Surrogate-model predictions

compound & method & remark & interfacial work of separation [J/m2] \\
\hline
Ag(111) on HfGeO4(112) (scheelite structure) & surrogate r2SCAN+rVV10 & this method failed a lab check: a work of adhesion's change between two substrates & 1.1 \\